Approximate values from a learned model for possibly hypothetical materials (not simulated directly):

ML-r²SCAN run on TaPdPt2 (P21/m) finished: elastic constant (C66) = 106.2 GPa